Predictions of a model fitted to DFT for known or invented materials

* Mg2BeO3 (P-62m): ML-r²SCAN+U G 96 GPa
* SrNiGeN (P4/nmm), (111) surface: ML-r2SCAN surface energy per unit area 0.9 J m-2
* ZrCu4Ga (F-43m): ML-r2SCAN K0 147 GPa
* Pu5Zr7N16 (#38): ML-HSE06 estimated energy gap 0.4 eV
* Zr2FeNiSb2 (R3m), Zr vacancy: ML-HSE06 (remark: further charges may be stable) acceptor ionization energy (0/1-) 0.5 eV
* Mg5V2TeO11 (#15): ML-HSE06 electronic part of the relative permittivity (εel) 3.5
* amorphous 71Bi2O3-15.9Nb2O5-13.1SiO2 (mol%): ML-r2SCAN (remark: a learned potential made the glass) dielectric constant κ (static) 27
* amorphous 82ZnO-18ZrO2 (mol%): ML-r²SCAN+rVV10 (remark: a learned potential made the glass) formation energy per atom -2.0 eV/atom
* Zr3TiZnFe9Ni2(01-15) surface (#160): ML-RPBE RPBE adsorption energy of H -0.7 eV
* Sc4O4(OH)2S (#166): ML-r2SCAN formation enthalpy -3.0 eV/atom
* amorphous 24.2Ta2O5-41MgO-34.8SiO2 (mol%): an ML model of a learned potential density 4.9 g/cm3
* CaTi4Sn3O12 (#11): ML-HSE06 estimated energy gap 2.5 eV
* Ag2AlSn (F-43m): ML-HSE06 estimated energy gap 0.0 eV
* junction between β-Al1.5In0.25Ga0.25O3 and β-AlxIn1−xGaO3 (x = 0.5), pseudomorphic on β-AlIn0.25Ga0.75O3(001): an ML model of a dielectric-dependent hybrid + spin-orbit coupling (remark: this method failed a lab check) valence-band offset (β-Al1.5In0.25Ga0.25O3 minus β-Al0.5In0.5GaO3) -0.5 eV
* Pb2AlVO6 (Ima2), (010) surface: ML-r²SCAN+U surface energy per unit area 0.7 J m-2
* cation-ordered wurtzite Zn3WN4, migration of the zinc interstitial, ion charge: 2, path: the easiest: ML-HSE06 on a learned potential's paths migration barrier 0.3 eV
* YCu4Au (#216), Cu_Au + Au_Cu antisite pair, charge: 0: ML-r2SCAN ΔE for site exchange of a nearby atom pair 0.4 eV
* Al3Te2Ga2(101) surface (#12): ML-r²SCAN+rVV10 surface energy per unit area 0.5 J m-2
* Hf9Mn2Ni2RuBr4 (P1), (1-11) surface: an ML model of the study of adsorption in HSE06+D4 (starting from r²SCAN's structures) HSE06+D4 adsorption energy of hydrogen -1.1 eV
* Ga2Al3SeI8Br(1-11) surface (#1), from the bulk band edges: ML-r²SCAN+rVV10 E_vac − E_VBM 6.4 eV
* NiGa on Cd2SeTe(110): ML-r2SCAN interfacial energy σ 1.0 J m-2
* Ca8GeTe7O3 (#2), substitutional cobalt on the calcium site: ML-r²SCAN with HSE06 band edges (remark: further charges may be stable) charge-state transition level (1+/0) referenced to the VBM 0.2 eV
* F-43m BAs(110) on I4/mmm Ba3In2O6(001): ML-r²SCAN+rVV10 (remark: this method failed a lab check) ideal work of separation 0.6 J m-2
* Na2ZnSi2O6 (#43): ML-r2SCAN (remark: without LO-TO splitting) highest phonon wavenumber at q = 0 (without LO–TO splitting) 1057 cm-1
* ordered K0.5Na0.5Cl (#63): ML-r²SCAN and r²SCAN+rVV10 low-frequency dielectric constant 5.5
* Sc3AsN2 (#194): ML-HSE06 estimated energy gap 0.0 eV
* Re(0001) bonded to Sr-terminated SrZrO3(101) (orthorhombic perovskite type): ML-r²SCAN+rVV10 with HSE06 band edges electron injection barrier 1.7 eV
* BiB4N4 (#14), neutral vacant nitrogen site, N-rich: ML-r2SCAN E_f 6.7 eV
* Na4Al3Si3O12Cl (#218), at 300 K: ML-r2SCAN κ_lat without phonon-isotope scattering 5 W m⁻¹ K⁻¹
* amorphous Al0.65Si0.35O0.963N0.474: ML-r²SCAN with HSE06's shift (remark: a learned potential made the glass; this method failed a lab check) estimated optical band gap (Tauc) 5.1 eV
* MgFe2NiC (#65): ML-r²SCAN, from the Fermi surface mean plasma energy ħω_p 2.3 eV
* Na5TaS4Cl2 (Imma): ML-HSE06 estimated energy gap 3.5 eV